Machine-learning estimates, not calculations

beta-Ga2O3 in C2/m, C on Ga's site next to N on O's site / ML-DFT-HSE06 / association energy (Fermi level at the host's own trapped hole's level, positive means attraction) 0.82 eV
periclase (MgO), chlorine atom occupying an oxygen lattice site paired with an yttrium atom occupying a magnesium lattice site / ML-DFT-HSE06 / association energy (Cl_O^{+1} + Y_Mg^{0} + e⁻ ⇌ (Cl_O-Y_Mg)^{0}, positive means attraction) 0.42 eV
SiO2 in P3221, N migration by the interstitial mechanism, α-quartz, charge +1 / ML-predicted DFT-r2SCAN / migration barrier 1.58 eV
alpha-Ge, carbon interstitial paired with a chlorine interstitial / ML-estimated DFT-HSE06 / association energy (C_i^{0} + Cl_i^{0} ⇌ (C_i-Cl_i)^{0}, positive means attraction) 1.58 eV